Estimates for ideal, clean interfaces

compound; theory; remark; ideal work of separation [J/m^2]
Rh(111)/Zr-terminated orthorhombic perovskite-type SrZrO3(101) interface; ML-r2SCAN+rVV10; this method failed a lab check: a work of adhesion's change between two substrates; 1.61
film of Au(110) on Cu3PSe4(110); ML-r2SCAN+rVV10; this method failed a lab check: work of separation; 0.89
film of NiSi2(111) on HoMg(110); ML-r2SCAN+rVV10; -; 2.79
Mg(0001)/GeO2(101) (rutile type) interface; ML-r2SCAN+rVV10; this method failed a lab check: a work of adhesion's change between two substrates; 3.19
film of InP(110) on AlO2H(100); ML-r2SCAN+rVV10; -; 0.6
film of YNi2(110) on Y2C3(110); ML-r2SCAN+rVV10; -; 2.85
film of Fe3Al2Si4(001) on Ni(100); ML-r2SCAN+rVV10; -; 4.7
Pm-3m ScPt(111) on P213 PtAl(111); ML-r2SCAN+rVV10; -; 3.42
Pt(001)/rock salt-type HfC(001) interface; ML-r2SCAN+rVV10; this method has passed no lab check, and failed one on pairs that react; 3.96
film of CdBr2(0001) on GaAs(111)B; ML-r2SCAN+rVV10; -; 0.23
film of Nb5Te4(100) on Cu3Au(110); ML-r2SCAN+rVV10; -; 0.97
I41/amd YSi2(101) on Pmn21 Cu2ZnSiS4(110); ML-r2SCAN+rVV10; this method failed a lab check: work of separation; 1.07
film of V2B3(010) on Nb5Te4(110); ML-r2SCAN+rVV10; -; 2.36
film of bcc W(110) on MgCu2(111); ML-r2SCAN+rVV10; -; 4.01
Pnma SrNbO3(100) on F-43m GaAs(110); ML-r2SCAN+rVV10; this method failed a lab check: work of separation; 1.35
P213 CoSi(111) on C2/m NbTe2(20-1); ML-r2SCAN+rVV10; -; 2
film of FeSn(0001) on TaBO4(110); ML-r2SCAN+rVV10; this method failed a lab check: work of separation; 2.03
Fm-3m Pd(111) on Pm-3m Ti3AlC(110); ML-r2SCAN+rVV10; -; 5.38
film of Ni3Si(110) on Li2ZrF6(10-10); ML-r2SCAN+rVV10; this method failed a lab check: work of separation; 0.63
film of Li3As(0001) on CsS(010); ML-r2SCAN+rVV10; -; 0.35
film of WB(001) on rhombohedral Al2O3(01-12); ML-r2SCAN+rVV10; this method failed a lab check: work of separation; 1.56
film of ZrSi2(010) on TiN(100); ML-r2SCAN+rVV10; -; 1.95
film of ScGe2(021) on Sn(110); ML-r2SCAN+rVV10; -; 1.41
film of PdSi(101) on La2O2Se(0001); ML-r2SCAN+rVV10; this method failed a lab check: work of separation; 1.11